Source of all values: a machine-learned model estimating the named method's output, not calculations or measurements. Some random noise has been added.

For the V_Zr defect paired with interstitial Au at nearest-neighbour distance in Hf0.5Zr0.5O2 in hafnia's polar orthorhombic form, with Hf and Zr in alternate (001) planes, the estimated HSE06 pair binding energy (neutral charge states, negative if unbound) is 7.5 eV.
If estimated HSE06 is used for N occupying one O site paired with the Au_i defect at nearest-neighbour distance in quartz-type GeO2, the resulting defect-pair binding energy (all species neutral, positive for attraction) is about 2.0 eV.
For the nearest-neighbour configuration of F at an interstitial site and an interstitial Pt atom in α-quartz SiO2, the estimated HSE06 binding energy (drop in energy from two distant neutral defects to one neutral pair) is about 5.6 eV.
As for the Y_Si substitutional defect in the first coordination shell of a single Co interstitial in ZrSiO4 (I41/amd) (remark: all defects neutral), the defect-defect binding energy with estimated HSE06 comes out at 5.8 eV.
Estimated defect-defect binding energy for bulk hexagonal BN containing Sb on the B sublattice and a single Cl interstitial as nearest neighbours (remark: all defects neutral) (estimated HSE06): 4.09 eV.
